Estimates, from a fitted model

Columns: ML-estimated atomic volume Ω [Å^3]; ML-estimated formation enthalpy [eV/atom]
RbPdSnF₅ = 17.4 -2.39
Ta₄AlTe₄Se₄ = 24 -0.73
C₄Hg₅O₃Cl₃ = 21 -0.47
Tl₂Mo₃Se₆O₁₈ = 15.6 -1.24
Ba₃Ir₄Si₄ = 22 -0.81
Na₂Zr₂NiH₁₂O₆F₁₂ = 10.2 -2.20
SnH₇O₄F₃ = 9.1 -1.48
Mn3Pb = 16.9 0.06
Ga₃B₇BrO₁₃ = 10.6 -2.46
MgIn₂ = 24 -0.13
BaGdCl₄ = 28 -2.69
CoRh2Se4 = 17.9 -0.44
Ga₃Cr₂ = 14.5 -0.11
Li₅SbBr₂S₃ = 21 -1.28
Ni₂GeH₃Br₅ = 21 -0.53
C₇H₁₀Co₂O₅ = 10.2 -0.49
P21/c NaAgP2O6 = 13.1 -2.16
KRe₆Se₈I₃ = 27 -0.49
Y₃Pt₅ = 19.0 -1.06
EuCuSbS₃ = 23 -1.05
Pnma Nb0.1Ti0.9CoSi = 13.2 -0.76
Sr5Pr2B4MoO16 = 13.5 -3.12
P4/mmm Rb₂CaBr₄ = 38 -2.21
I4/mmm Si₂SO₂ = 18.5 -1.97